Output of a DFT surrogate for materials that may not exist (not calculations):

With ML-r2SCAN meta-GGA, we obtain for a neutral N vacancy in Sr4Ca2Hf3B4N12 (P-1) (N-rich) a ΔEf of 3.72 eV. With ML-r2SCAN meta-GGA, we obtain for a Ti2Pd3 contact to InAlAs2(001) an interface energy per unit area of 0.41 J m⁻².